According to ML-r2SCAN+rVV10, Fd-3m La2Zr2O7(110) on P42/mnm SnO2(110) (remark: this method failed a lab check) has an interfacial work of separation of 1.17 J m-2.
At the ML-r2SCAN with HSE06's shift level, Ge16In42Sn42 glass (remark: a learned potential made the glass; this method failed a lab check) shows a predicted Tauc gap of 0.38 eV.
At the ML-r2SCAN+rVV10 level, TeH6C4N2Cl2O2 [P-1] shows a valence-band hole effective mass of 3.2 m0.
According to ML-r²SCAN, HgF2 [Fm-3m] has an average linear thermal expansivity at T = 300 K of 17.1 10⁻⁶/K.
According to ML-r2SCAN with HSE06 band edges, carbon at the arsenic position (C_As) in ZnAs2 [P21/c] (remark: further charges may be stable) has an acceptor ionization energy (0/−1) of 0.04 eV.
At the ML-r²SCAN level, a PtSi3 gate on a-HfO2, with 4.5 O/nm² at the interface (remark: a learned potential made the glass; this method failed a lab check) shows an eWF of 3.89 eV.
At the ML-r2SCAN+rVV10 level, In2SiCl2 [P-3m1] shows an electron effective mass of 0.229 m0.
At the ML-r2SCAN+rVV10 level, GeBa2Se4 [I-42d] shows an isotopically pure average lattice thermal conductivity at 300 K (r2SCAN, BTE) of 0.69 W m-1 K-1.
According to ML-r2SCAN+rVV10, amorphous Si0.51Al0.44B0.05OxNy (N/(N+O) = 0.49) (remark: a learned potential made the glass) has a Young's modulus of elasticity of 175 GPa.
According to ML-r2SCANh, Zn3Cu2Ni4Ge3Te6S6 [P21] (remark: without LO-TO splitting) has a highest Γ-point phonon frequency of 356 1/cm.
At the ML-HSE06 on a learned potential's paths level, beryllium diffusion via vacancies in Cd3BeSe4 [I-42m] (ion charge: 2, path: the easiest) shows a diffusion barrier of 1.63 eV.
At the ML-HSE06 level, YVNiRh5Se9 [R-3m] shows a predicted Eg of 0.08 eV.
According to ML-r2SCAN on a learned potential's paths, Sc migration by the interstitial mechanism in Sc2Se3 [Fddd] (charge: 3, path: the easiest) has a diffusion barrier of 2.08 eV.
According to ML-r²SCAN, a stack with a mixed oxide of barium (75%) and holmium (25%) between amorphous SiO2 and amorphous HfO2 (remark: a learned potential made the glass; this method failed a lab check; the HfO2 is largely crystalline) has a Vt shift of -1.149 V.
According to ML-r2SCAN+rVV10 with HSE06 band edges, a film of cubic TmMg(100) on orthorhombic Sr3P4(010) (remark: this method failed a lab check; 4f levels left out) has an n-SBH of 0.27 eV.
According to ML-r²SCAN, a pair of S_Ag and Ag_S antisite defects in TmAgS2 [I41md] (charge: 0) has a close anti-site pair energy of 2.83 eV.
At the ML-r²SCAN level, Ba3Zn4Sn2 [C2/m] shows a formation energy per atom of -0.47 eV atom⁻¹.
According to ML-r²SCAN, Li4YMgP3 [R3m] (temperature: 300) has an isotopically pure average lattice thermal conductivity at 300 K (r2SCAN, BTE) of 3.4 W m-1 K-1.
At the ML-r²SCAN level, Y2Co2Te [P63/mmc] shows a predicted Eg of 0.00 eV.
At the ML-DD-RSH-CAM level, the hydrogen interstitial (H_i) in Ag2Ti4O9 [C2/m] (remark: further charges may be stable) shows an acceptor ionization energy (0/−1) of 3.60 eV.
At the ML-r2SCAN+rVV10 level, hexagonal cadmium sulfide (10-10) on top of rock-salt thorium monophosphide (100) (remark: this method failed a lab check) shows an interfacial work of separation of 1.08 J m-2.
According to ML-r²SCAN, amorphous W85B10Ta5 (remark: a learned potential made the glass; the modulus is about 15% above a fully relaxed glass's) has a Young's modulus of elasticity of 238 GPa.
At the ML-PBEsol level, Sc3P2Se [P-3m1] shows a K0 of 100 GPa.
At the ML-r2SCAN+rVV10 level, ditungsten carbide (111) (ζ-Fe2N type) with a nickel(001) overlayer (remark: this method failed a lab check) shows an interfacial work of separation of 4.21 J m-2.
At the ML-r2SCAN+rVV10 with HSE06 band edges level, monolayer GeSe on Mo(111) (remark: this method failed a lab check) shows an n-SBH of 1.04 eV.
At the ML-r2SCAN+rVV10 level, amorphous Sc0.44Bi0.37Ti0.19O1.595 (remark: a learned potential made the glass) shows a gravimetric density of 6.11 g/cm^3.
According to ML-r²SCAN, amorphous Si0.84La0.16O1.92 (remark: a learned potential made the glass) has a predicted Eg (with band tails) of 4.56 eV.
At the ML-PBEsol level, the (10-14) surface of Y2ZnGeSiB [P63mc] shows a surface energy γ of 1.42 J m-2.
According to ML-HSE06, Rb2GaAlGe4 [Cc] has a predicted Eg of 1.05 eV.
According to ML-HSE06 + spin-orbit coupling, the CdSe0.75Te0.25/Cd0.125Mg0.875Te heterojunction, coherently strained to (001)-oriented GaSb (remark: this method failed a lab check) has an Ev(CdSe0.75Te0.25) - Ev(Cd0.125Mg0.875Te) of 0.01 eV.
At the ML-r2SCAN+rVV10 level, a neutral missing silver atom (v_Ag) in Rb15Mg8Ag2Sb11 [P21/c] (Ag-rich) shows a defect formation enthalpy ΔHf of 0.80 eV.
At the ML-r²SCAN level, the (3-1-21) surface of K16Ta2ON8 [R-3] (from the bulk band edges) shows an ionization potential (IP) of 1.83 eV.